| crystal | functional | remark | electron barrier height [eV] |
|---|---|---|---|
| ScZn–AlGaN2(0001) interface | ML-r²SCAN with HSE06 band edges | this method failed a lab check | 1.24 |
| Ta3B4 on AlN(0001) | ML-r²SCAN with HSE06 band edges | this method failed a lab check | 2.83 |
| YRh2–c-BN(110) interface | ML-r²SCAN with HSE06 band edges | this method failed a lab check | 2.46 |
| Ni3B on 6H-SiC(0001) | ML-r²SCAN with HSE06 band edges | this method failed a lab check | 1.16 |
| ScNi–GaP(100) interface | ML-r²SCAN with HSE06 band edges | this method failed a lab check | 0.86 |
| Nb3Pb–Ge(111) interface | ML-r²SCAN with HSE06 band edges | this method failed a lab check | 0.52 |
| Y3Au2–β-Ga2O3(100) interface | ML-r²SCAN with HSE06 band edges | this method failed a lab check | 0.08 |
| PdBi2 on ZnTe(001) | ML-r²SCAN with HSE06 band edges | this method failed a lab check | 1.33 |
| HfW2–InP(100) interface | ML-r²SCAN with HSE06 band edges | this method failed a lab check | 0.31 |
| Zr2Cu–4H-SiC(0001) interface | ML-r²SCAN with HSE06 band edges | this method failed a lab check | 1.21 |
| MgIn–Si(100) interface, with Ag segregated at the interface | ML-r²SCAN with HSE06 band edges | this method failed a lab check | 0.38 |
| HfW2–α-Ga2O3(0001) interface | ML-r²SCAN with HSE06 band edges | this method failed a lab check | 0.15 |
| Ni2B on Si(001), with segregated Ge | ML-r²SCAN with HSE06 band edges | this method failed a lab check | 0.55 |
| Cu2Sb–Si(111) interface | ML-r²SCAN with HSE06 band edges | this method failed a lab check | 0.56 |
| TaAl3–β-Ga2O3(010) interface | ML-r²SCAN with HSE06 band edges | this method failed a lab check | 0.05 |
| NbCrN–6H-SiC(000-1) interface | ML-r²SCAN with HSE06 band edges | this method failed a lab check | 1.28 |
| NiSb–GaN(10-10) interface | ML-r²SCAN with HSE06 band edges | this method failed a lab check | 1.17 |
| Hf2Ga on GaN(0001) | ML-r²SCAN with HSE06 band edges | this method failed a lab check | 0.52 |
| MoNi4 on Ge(111) | ML-r²SCAN with HSE06 band edges | this method failed a lab check | 0.62 |
| CrP2–AlP(001) interface | ML-r²SCAN with HSE06 band edges | this method failed a lab check | 0.79 |
| ZrPt3–ZnO(10-10) interface | ML-r²SCAN with HSE06 band edges | this method failed a lab check | -0.09 |
| Pt2Si–GaN(000-1) interface | ML-r²SCAN with HSE06 band edges | this method failed a lab check | 1.02 |
| Rh2Sb on InP(110) | ML-r²SCAN with HSE06 band edges | this method failed a lab check | 0.37 |
| Mg2Y–Si(100) interface | ML-r²SCAN with HSE06 band edges | this method failed a lab check | 0.12 |